Estimated by a model fitted to DFT

HfZrO4 (space group Pc), complex of a single Mg atom replacing Zr and the Ti_Hf substitutional defect at nearest-neighbour separation, an ordered alloy | ML-HSE06 | E_B (neutral): 0.4 eV